CuCr3O8 (space group C2/m, no. 12) / ML-r2SCAN+U shifted to the HSE06 gap / α_direct at λ = 589 nm 30.4 per μm
AsI5 (space group C2/m, no. 12) / ML-r2SCAN+rVV10 shifted to the HSE06 gap / α_direct at λ = 589 nm 22.5 per μm
LaScV2O7 (space group Pba2, no. 32) / ML-r2SCAN+U shifted to the HSE06 gap / α_direct at λ = 589 nm 1.2 per μm
Fe(TeO4)F (space group C2/c, no. 15) / ML-r2SCAN+U shifted to the HSE06 gap / α_direct at λ = 589 nm 0.0 per μm
Ca2ScCrO6 (space group C2/m) / ML-r2SCAN+U shifted to the HSE06 gap / α_direct at λ = 589 nm 14.0 per μm
RbLaZnS3 (space group Cmcm, no. 63) / ML-r2SCAN+rVV10 shifted to the HSE06 gap / α_direct at λ = 589 nm 0.0 per μm
Ba2ZrWO6 (space group I4/mmm) / ML-r2SCAN+U shifted to the HSE06 gap / α_direct at λ = 589 nm 0.2 per μm
PbSe4O9 (space group C2, no. 5) / ML-r2SCAN shifted to the HSE06 gap + spin-orbit coupling / α_direct at λ = 589 nm 0.0 per μm
S9H21ClF3P3Si (space group R3c, no. 161) / ML-r2SCAN+rVV10 shifted to the HSE06 gap / α_direct at λ = 589 nm 0.0 per μm
Sr2MgSi2O7 (space group I-4) / ML-r2SCAN shifted to the HSE06 gap / α_direct at λ = 589 nm 0.0 per μm
KXeF7 (space group P2_13, no. 198) / ML-r2SCAN shifted to the HSE06 gap + spin-orbit coupling / α_direct at λ = 589 nm 0.0 per μm
Mn4Mo2O9 (space group Pna2_1, no. 33) / ML-r2SCAN+U shifted to the HSE06 gap / α_direct at λ = 589 nm 8.6 per μm
CsNa2CeBr6 (space group R3, no. 146) / ML-r2SCAN+U shifted to the HSE06 gap / α_direct at λ = 589 nm 0.0 per μm
NdAuO2 (space group C2/m, no. 12) / ML-r2SCAN shifted to the HSE06 gap + spin-orbit coupling / α_direct at λ = 589 nm 0.0 per μm
RbGdHgTe3 (space group Cmcm, no. 63) / ML-r2SCAN+rVV10 shifted to the HSE06 gap / α_direct at λ = 589 nm 3.1 per μm
ScU3VPt3O15 (space group P-1, no. 2) / ML-r2SCAN+U shifted to the HSE06 gap / α_direct at λ = 589 nm 2.4 per μm
Na2Sr3ZrS6 (space group C2/m) / ML-r2SCAN+rVV10 shifted to the HSE06 gap / α_direct at λ = 589 nm 0.0 per μm
Fr2PdBi2 (space group Cmcm, no. 63) / ML-r2SCAN+rVV10 shifted to the HSE06 gap / α_direct at λ = 589 nm 40.9 per μm
Rb2H2Te (space group C2/m) / ML-r2SCAN+rVV10 shifted to the HSE06 gap / α_direct at λ = 589 nm 0.0 per μm
Rb2BiUS4 (space group P2/m, no. 10) / ML-r2SCAN+rVV10 shifted to the HSE06 gap / α_direct at λ = 589 nm 2.5 per μm
K2PuF6 (space group P2/c, no. 13) / ML-r2SCAN+U+rVV10 shifted to the HSE06 gap / α_direct at λ = 589 nm 0.0 per μm
ordered LaBr2.5Cl0.5 (space group Pm, no. 6) / ML-r2SCAN+rVV10 shifted to the HSE06 gap / α_direct at λ = 589 nm 0.0 per μm
InBiCl6 (space group C2, no. 5) / ML-r2SCAN+rVV10 shifted to the HSE06 gap / α_direct at λ = 589 nm 0.0 per μm
ordered SnTe0.0625S1.9375 (space group R3m, no. 160) / ML-r2SCAN+rVV10 shifted to the HSE06 gap / α_direct at λ = 589 nm 1.3 per μm
Mg2CrIr2Ga8 (space group C2/c, no. 15) / ML-r2SCAN+U shifted to the HSE06 gap / α_direct at λ = 589 nm 38.8 per μm
TcP4O12 (space group P2_1, no. 4) / ML-r2SCAN+U shifted to the HSE06 gap / α_direct at λ = 589 nm 0.0 per μm
AlSc2IO8 (space group Cmmm) / ML-r2SCAN shifted to the HSE06 gap / α_direct at λ = 589 nm 0.0 per μm
Zn6MoO6(BO3)2 (space group P-1) / ML-r2SCAN+rVV10 shifted to the HSE06 gap / α_direct at λ = 589 nm 0.0 per μm
RbMgBr3 (space group Pnma, no. 62) / ML-r2SCAN+rVV10 shifted to the HSE06 gap / α_direct at λ = 589 nm 0.0 per μm
Sr2Y2Al3TaO12 (space group Pc, no. 7) / ML-r2SCAN shifted to the HSE06 gap / α_direct at λ = 589 nm 0.0 per μm
YAuF6 (space group P-1, no. 2) / ML-r2SCAN shifted to the HSE06 gap / α_direct at λ = 589 nm 0.0 per μm
C14H15Cl2CdN3 (space group Cc, no. 9) / ML-r2SCAN+rVV10 shifted to the HSE06 gap / α_direct at λ = 589 nm 0.0 per μm